Machine-learning estimates for known or invented materials (not first-principles results).

compound	symmetry	case	theory	result
Y3SbSe2 (010) surface	Immm	-	ML-r²SCAN	meta-GGA (r2SCAN) adsorption energy for *H 0.15 eV
Sr2ZnSO6	I4/m	(112) surface	an ML model of the study of adsorption in HSE06 (starting from r²SCAN's structures)	hybrid-DFT (HSE06) adsorption energy for *H 0.05 eV
Bi3PdZr5 (0001) surface	P63/mcm	-	ML-RPBE	RPBE-calculated carbon adsorption energy ΔE_C* 1.32 eV
CoMgB2 (102) surface	Pmc21	-	ML-RPBE	RPBE-calculated hydrogen adsorption energy ΔE_H* -0.61 eV
Nb4Sc3Se3S2 (11-21) surface	P-6m2	-	ML-RPBE	RPBE-calculated chlorine adsorption energy ΔE_Cl* -2.44 eV
In6Y5La (101) surface	Immm	-	ML-RPBE	RPBE-calculated hydrogen adsorption energy ΔE_H* -0.62 eV
β-diplatinum silicide (11-20) surface	-	-	an ML model of the study of adsorption in HSE06+D4 (starting from r²SCAN's structures)	energy of adsorption of OH from the D4-corrected HSE06 hybrid functional -0.53 eV
Cd3PdSr4 (111) surface	P4/mmm	-	ML-RPBE	RPBE-calculated hydrogen adsorption energy ΔE_H* -0.29 eV
GaRh8Fe7 (001) surface	P4/mmm	-	ML-r²SCAN	meta-GGA (r2SCAN) adsorption energy for *O -0.12 eV
CoGa3La2Si4 (100) surface	C2/m	-	ML-RPBE	RPBE-calculated nitrogen adsorption energy ΔE_N* -0.39 eV
ScAsSe3 (11-20) surface	R3m	-	ML-r²SCAN	ΔE_ads(H2O) at the r²SCAN level -0.99 eV
Ga4Co3 (0001) surface	R-3m	-	ML-BEEF-vdW, on RPBE's structures	energy of adsorption E_ad of hydrogen at the BEEF-vdW level -0.44 eV
W4Ge (10-110) surface	R-3m	-	an ML model of the study of adsorption in HSE06+D4 (starting from r²SCAN's structures)	energy of adsorption of chlorine from D4-corrected HSE06 -2.09 eV
Pd3SiTe5 (0001) surface	P31m	-	ML-r²SCAN	ΔE_ads(NH3) at the r²SCAN level -0.72 eV
Pb2CaSr6CsI19 (1-21) surface	P-1	-	ML-r²SCAN	meta-GGA (r2SCAN) adsorption energy for *H 1.22 eV
RuMnNbGe (331) surface	F-43m	-	ML-r²SCAN	meta-GGA (r2SCAN) adsorption energy for *H -0.86 eV
In3Ti4N6 (01-18) surface	R-3m	-	an ML model of the study of adsorption in HSE06 (starting from r²SCAN's structures)	ΔE_ads(CO) at the HSE06 level -0.79 eV
KAs3O7 (001) surface	C2/m	-	ML-r²SCAN	ΔE_ads(NH2) at the r²SCAN level 1.46 eV
AlCu2La5 (111) surface	I4/mcm	-	ML-r²SCAN	meta-GGA (r2SCAN) adsorption energy for *O -3.44 eV
Pd4Rh2Co3 (01-15) surface	R-3m	-	ML-RPBE	RPBE-calculated oxygen adsorption energy ΔE_O* 0.44 eV
MoCu6O8 (110) surface	Pm-3	-	an ML model of the study of adsorption in HSE06 (starting from r²SCAN's structures)	ΔE_ads(OH) at the HSE06 level 0.43 eV
LiPdTe	F-43m	(210) surface	ML-RPBE	RPBE-calculated sulfur adsorption energy ΔE_S* -0.34 eV
FeMnB (012) surface	Fddd	-	ML-RPBE	RPBE-calculated oxygen adsorption energy ΔE_O* -0.90 eV
Al3NiO6 (021) surface	Cmmm	-	ML-RPBE	CH3 adsorption energy (RPBE) -0.25 eV
CuAl4HfGe4 (01-1) surface	P-1	-	an ML model of the study of adsorption in HSE06+D4 (starting from r²SCAN's structures)	energy of adsorption of sulfur from D4-corrected HSE06 -1.84 eV
Ga3Zn4Sr (103) surface	P4/mmm	-	ML-RPBE	RPBE-calculated hydrogen adsorption energy ΔE_H* 0.05 eV
Mn2Pd3 (10-11) surface	R32	-	an ML model of the study of adsorption in HSE06 (starting from r²SCAN's structures)	hybrid-DFT (HSE06) adsorption energy for *H -0.45 eV
La6Ti9Te2Ir3Pd2 (010) surface	Cm	-	ML-RPBE	OH adsorption energy (RPBE) -2.30 eV
Co3Ba2Ge5 (31-1) surface	C2/c	-	an ML model of the study of adsorption in HSE06 (starting from r²SCAN's structures)	hybrid-DFT (HSE06) adsorption energy for *S -1.64 eV
Mo3Sb (100) surface	Pm-3n	-	an ML model of the study of adsorption in HSE06+D4 (starting from r²SCAN's structures)	energy of adsorption of hydrogen from D4-corrected HSE06 -1.05 eV
PtCoZn2	Pmmn	(100) surface	ML-r²SCAN	meta-GGA (r2SCAN) adsorption energy for *H -0.50 eV
AuRhNi3NbSe9 (010) surface	Cm	-	ML-r²SCAN	meta-GGA (r2SCAN) adsorption energy for *Cl -0.65 eV